Predictions of a model fitted to DFT for known or invented materials

We ran ML-r2SCAN+rVV10 with HSE06 band edges on a niobium disulfide contact to platinum diselenide monolayer (remark: this method failed a lab check) and found that its n-type Schottky barrier height is 1.56 eV.
We ran ML-r2SCAN+rVV10 with HSE06 band edges on a PtTe contact to hafnium disulfide monolayer (remark: this method failed a lab check) and found that its n-type Schottky barrier height is 0.28 eV.